Surrogate-model predictions.

an ML model of the study of adsorption in HSE06 (starting from r2SCAN's structures) gives the orthorhombic IrMoO4 (001) surface [Pbcn] a HSE06-calculated fluorine adsorption energy ΔE_F of -0.41 eV. ML-r²SCAN predicts that orthorhombic Cu2MnS3 [Cmc2_1] has a predicted VBM–CBM gap of 0.00 eV. ML-r2SCAN on a learned potential's paths gives Vac(Mg) migration in monoclinic MgV2O6 (magnesium metavanadate) [C2/m] (ion charge: 2, path: the easiest) a diffusion energy barrier of 1.00 eV. ML-r²SCAN gives cubic ZrTaCo4 [F-43m] a predicted VBM–CBM gap of 0.00 eV.